Predictions of a model fitted to DFT for known or invented materials.

- TaTi2B4 (015) (space group Immm): ML-r2SCAN surface energy 3.37 J/m2
- antimony-selenium-sulfur glass (14 at.% Sb, 62 at.% Se and 24 at.% S): ML-r2SCAN+D3 (remark: a learned potential made the glass) predicted gap without tail states 1.37 eV
- Pd (palladium) (space group I4/mmm), Sn at infinite dilution: ML-r2SCAN heat of solution from its element -2.02 eV
- hafnium-germanium-sulfur glass (40 at.% Hf, 11 at.% Ge and 49 at.% S): ML-r2SCAN+rVV10 (remark: a learned potential made the glass) formation energy -1.36 eV/atom